Estimates, from a fitted model

tetragonal Sr2CuTe0.26W0.74O6 (I4/m, No. 87) has an ML-estimated in-plane lattice constant of 5.436 Å.
The ML-estimated lattice constant a of hexagonal Y3WO6Cl3 (P63/m, No. 176), for what it's worth, is 11.1 Å.
tetragonal Ba2Ga2Bi2Ir (I4/mmm, No. 139) (ML-estimated lattice constant a: 6.8 ångströms)
Meanwhile, the ML-estimated lattice constant a of tetragonal Gd3Si4B10W29 (P4/nmm, No. 129) is 9.45 ångströms.